Output of a DFT surrogate for possibly hypothetical materials (not calculations).

When Al₃Ca/a-SiO₂ is calculated with ML-r²SCAN (remark: a learned potential made the glass), the W_sep (unrelaxed) is 1.60 J/m2.
We ran ML-r²SCAN on crystalline PtIr/a-Al₂O₃, with 7 interfacial O atoms per nm² (remark: a learned potential made the glass) and found that its W_sep (unrelaxed) is 1.41 J/m2.
We ran ML-r²SCAN on Rh₃Mo/a-ZrO₂ (remark: a learned potential made the glass) and found that its W_sep (unrelaxed) is 2.00 J/m2.
When largely disordered Tl3Hf on amorphous Al2O3 with 4.5 O/nm² between them is calculated with ML-r²SCAN (remark: a learned potential made the glass), the W_sep (unrelaxed) is 2.63 J/m2.
We ran ML-r²SCAN on Mo₃Ru/a-SiO₂ (remark: a learned potential made the glass) and found that its W_sep (unrelaxed) is 1.61 J/m2.
When VSi/a-SiO₂ is calculated with ML-r²SCAN (remark: a learned potential made the glass), the W_sep (unrelaxed) is 0.55 J/m2.
When NbLu/a-Al₂O₃ is calculated with ML-r²SCAN (remark: a learned potential made the glass), the W_sep (unrelaxed) is 3.61 J/m2.
We ran ML-r²SCAN on V3Hf on amorphous Al2O3 with 7 O/nm² between them (remark: a learned potential made the glass) and found that its W_sep (unrelaxed) is 2.23 J/m2.
We ran ML-r²SCAN on crystalline Nb₃Be/a-Al₂O₃, with 2 interfacial O atoms per nm² (remark: a learned potential made the glass) and found that its W_sep (unrelaxed) is 2.74 J/m2.
When Zr3Nb on amorphous HfO2 with 2 O/nm² between them is calculated with ML-r²SCAN (remark: a learned potential made the glass), the W_sep (unrelaxed) is 3.68 J/m2.
When AuTi on amorphous SiO2 is calculated with ML-r²SCAN (remark: a learned potential made the glass), the W_sep (unrelaxed) is 1.14 J/m2.
When largely disordered CdZr/a-Al₂O₃, with 2 interfacial O atoms per nm² is calculated with ML-r²SCAN (remark: a learned potential made the glass), the W_sep (unrelaxed) is 2.88 J/m2.